Estimated by a model fitted to DFT

At the ML-predicted r2SCAN+rVV10 level, the Sr-terminated SrHfO₃ (010)–Pb (111) interface (remark: this method failed a lab check: a work of adhesion's change between two substrates) shows a work of separation of 0.57 J m-2.
According to ML-predicted r2SCAN+rVV10, Pm-3m YPt3(110) on P-6m2 MoP(10-10) has a work of separation of 3.68 J m-2.
At the ML-predicted r2SCAN+rVV10 level, the rutile-type GeO₂ (100)–Ag (111) interface (remark: this method failed a lab check: a work of adhesion's change between two substrates) shows a work of separation of 0.63 J m-2.
According to ML-predicted r2SCAN+rVV10, rhombohedral Ti₅Al₂C₃ (0001) on top of trigonal SrSb₂O₆ (11-20) (remark: this method failed a lab check: work of separation) has a work of separation of 5.06 J m-2.